| Crystal | Space group | Case | Theory | Remark | Result |
|---|---|---|---|---|---|
| La4Zr3O12 | P1, triclinic | Ni atom occupying a Zr lattice site, in the growth that favours it most | ML-r2SCAN with HSE06 band edges | further charges may be stable | defect formation energy at mid-gap 0.69 eV |
| Cr2TiO8 | C2/m, monoclinic | missing Ti atom, in the growth that favours it most | ML-r2SCAN with HSE06 band edges | further charges may be stable | defect formation energy at mid-gap 5.29 eV |
| magnesium silicide (Mg2Si) | Fm-3m, cubic | Li atom occupying a Mg lattice site, in the growth that favours it most | ML-r2SCAN with HSE06 band edges | further charges may be stable | defect formation energy at mid-gap 0.26 eV |
| ordered Ga0.75Al0.25P | I-42m, tetragonal | interstitial S atom | an ML model of the study of a defect (r2SCAN, against HSE06's band edges) | further charges may be stable | defect formation energy at mid-gap under the most favorable growth conditions 3.20 eV |
| ZnMn3Te4 | P-43m, cubic | missing Te atom, in the growth that favours it most | ML-r2SCAN+rVV10 with HSE06 band edges | further charges may be stable | defect formation energy at mid-gap 2.81 eV |
| mercury sulfide (HgS) | F-43m, cubic | Ca atom occupying a Hg lattice site, in the growth that favours it most | ML-r2SCAN+rVV10 with HSE06 band edges | further charges may be stable | defect formation energy at mid-gap 0.62 eV |
| Hg2CdZnS4 | I-42m, tetragonal | Er atom occupying a Cd lattice site, in the growth that favours it most | ML-r2SCAN with HSE06 band edges | further charges may be stable | defect formation energy at mid-gap 0.44 eV |
| ordered Sr0.75Ca0.25O | Pm-3m, cubic | interstitial S atom | an ML model of the study of a defect (r2SCAN, against HSE06's band edges) | further charges may be stable | defect formation energy at mid-gap under the most favorable growth conditions 3.81 eV |
| CuTlSnS | R3m | Pb on Tl's site, in the growth that favours it most | ML-r2SCAN with HSE06 band edges | further charges may be stable | defect formation energy at mid-gap 0.53 eV |
| potassium metathioborate (KBS2) | Pna21, orthorhombic | N atom occupying a S lattice site, in the growth that favours it most | ML-r2SCAN with HSE06 band edges | further charges may be stable | defect formation energy at mid-gap 1.99 eV |
| BeSnAsP | I212121, orthorhombic | O atom occupying a P lattice site, in the growth that favours it most | ML-r2SCAN with HSE06 band edges | further charges may be stable | defect formation energy at mid-gap 3.22 eV |
| boron nitride (BN) | P63mc, hexagonal | missing B atom, in the growth that favours it most | ML-r2SCAN with HSE06 band edges | further charges may be stable | defect formation energy at mid-gap 4.15 eV |
| aluminum monotelluride (AlTe) | C2/m, monoclinic | Bi atom occupying a Te lattice site | an ML model of the study of a defect (r2SCAN+rVV10, against HSE06's band edges) | further charges may be stable | defect formation energy at mid-gap under the most favorable growth conditions 0.59 eV |
| ordered Hf0.25Ti0.75O2 | P-1, triclinic | interstitial H atom, in the growth that favours it most | ML-r2SCAN with HSE06 band edges | further charges may be stable | defect formation energy at mid-gap 0.01 eV |
| germanium selenide (GeSe) | Pna21, orthorhombic | vanadium atom occupying a Ge lattice site, in the growth that favours it most | ML-r2SCAN+rVV10 with HSE06 band edges | further charges may be stable | defect formation energy at mid-gap 1.48 eV |
| tetragonal barium magnesium disilicate | - | F atom occupying an O lattice site, in the growth that favours it most | ML-r2SCAN with HSE06 band edges | further charges may be stable | defect formation energy at mid-gap 0.18 eV |
| Ti3SnO8 | P2, monoclinic | interstitial Mg atom | an ML model of the study of a defect (r2SCAN, against HSE06's band edges, with one trapped carrier's self-interaction removed) | further charges may be stable | defect formation energy at mid-gap under the most favorable growth conditions -1.04 eV |
| Ca2Cd2TeSe3 | C2, monoclinic | missing Cd atom, in the growth that favours it most | ML-r2SCAN+rVV10 with HSE06 band edges | further charges may be stable | defect formation energy at mid-gap 1.93 eV |
| Mg2SeS | P3m1 | Zn on Mg's site, in the growth that favours it most | ML-r2SCAN+rVV10 with HSE06 band edges | further charges may be stable | defect formation energy at mid-gap 0.12 eV |
| RbTlS2 | I4/mcm, tetragonal | As atom occupying a S lattice site, in the growth that favours it most | ML-r2SCAN+rVV10 with HSE06 band edges | further charges may be stable | defect formation energy at mid-gap 1.49 eV |
| Ta9VO25 | I-4, tetragonal | N atom occupying an O lattice site, in the growth that favours it most | ML-r2SCAN with HSE06 band edges | further charges may be stable | defect formation energy at mid-gap 3.15 eV |
| Ag2Ga2Se3S | C2 | interstitial O | an ML model of the study of a defect (r2SCAN, against HSE06's band edges) | further charges may be stable | defect formation energy at mid-gap under the most favorable growth conditions 1.70 eV |
| YHgInS4 | Imma | Ge on S's site, in the growth that favours it most | ML-r2SCAN+rVV10 with HSE06 band edges | further charges may be stable | defect formation energy at mid-gap 1.84 eV |
| Ba2SnS4 | Pna21, orthorhombic | interstitial H atom, in the growth that favours it most | ML-r2SCAN+rVV10 with HSE06 band edges | further charges may be stable | defect formation energy at mid-gap 1.24 eV |